Predictions of a model fitted to DFT (not first-principles results).

ML-r2SCAN+rVV10 gives the TiN(100)–1L-MoSi2N4 interface a rigid work of separation of 0.53 J/m2.